Values estimated by a neural network for real and hypothetical materials:

ML-HSE06 on a learned potential's paths predicts that Vac_Np migration in filled skutterudite Fe₄NpP₁₂ (ion charge: 3, path: the easiest) has a barrier height for migration of 4.04 eV.
ML-r²SCAN+rVV10 on a learned potential's paths gives Vac_Li migration in monoclinic Li₂GeS₃ [Cc] (ion charge: 1, path: the easiest) a barrier height for migration of 0.45 eV.
ML-HSE06 on a learned potential's paths gives Vac_O migration in rhombohedral ZrNiO₃ [R3̄] (ion charge: -2, path: the easiest) a barrier height for migration of 0.86 eV.
ML-HSE06 on a learned potential's paths predicts that Sr migration by the vacancy mechanism in Sr4HfTi3O12 [I4mm] (charge: 2, path: the easiest) has a barrier height for migration of 3.70 eV.